# ML estimates for known or invented materials (not first-principles results)

formula  functional  remark  n-type Schottky barrier [eV]
YGa6/AlAs(001) interface  ML-r²SCAN with HSE06 band edges  this method failed a lab check  0.60
Nb3Au2/AlN(0001) interface  ML-r²SCAN with HSE06 band edges  this method failed a lab check  2.51
TiZn3/Ga2AsSb(001) interface  ML-r²SCAN with HSE06 band edges  this method failed a lab check  0.07
ErSb/AlGaN2(10-10) interface  ML-r²SCAN with HSE06 band edges  this method failed a lab check; 4f levels left out  1.72
PtZn/InAs(110) interface  ML-r²SCAN with HSE06 band edges  this method failed a lab check  -0.43
ZrIr3 on 4H-SiC(000-1)  ML-r²SCAN with HSE06 band edges  this method failed a lab check  1.26
TaRu/In2AsP(001) interface  ML-r²SCAN with HSE06 band edges  this method failed a lab check  -0.02
YRh/Si(110) interface, with segregated Sn  ML-r²SCAN with HSE06 band edges  this method failed a lab check  0.42
TiH2/AlN(0001) interface  ML-r²SCAN with HSE06 band edges  this method failed a lab check  1.96
HfAl3 on 3C-SiC(001)  ML-r²SCAN with HSE06 band edges  this method failed a lab check  0.45
TiTe/ZnO(0001) interface  ML-r²SCAN with HSE06 band edges  this method failed a lab check  -0.75
RhSn2 on AlGaSb2(001)  ML-r²SCAN with HSE06 band edges  this method failed a lab check  0.47
ZrB2/4H-SiC(000-1) interface  ML-r²SCAN with HSE06 band edges  this method failed a lab check  0.40
Sc5Si3 on c-BN(001)  ML-r²SCAN with HSE06 band edges  this method failed a lab check  3.20
LaZn5 on Cd2SeTe(110)  ML-r²SCAN with HSE06 band edges  this method failed a lab check  -0.28
Mo3Si/β-Ga2O3(100) interface  ML-r²SCAN with HSE06 band edges  this method failed a lab check  0.36
LaSi/c-BN(110) interface  ML-r²SCAN with HSE06 band edges  this method failed a lab check  2.27
WGe2/SiGe(110) interface  ML-r²SCAN with HSE06 band edges  this method failed a lab check  0.72
YGa/Ga2AsP(110) interface  ML-r²SCAN with HSE06 band edges  this method failed a lab check  0.91
LaZn4/Si(001) interface  ML-r²SCAN with HSE06 band edges  this method failed a lab check  0.28
Hf5Si3/β-Ga2O3(100) interface  ML-r²SCAN with HSE06 band edges  this method failed a lab check  0.12
ZrSi on AlN(000-1)  ML-r²SCAN with HSE06 band edges  this method failed a lab check  2.18
YCo5/Si(001) interface  ML-r²SCAN with HSE06 band edges  this method failed a lab check  0.39
BaSi6/6H-SiC(0001) interface  ML-r²SCAN with HSE06 band edges  this method failed a lab check  0.64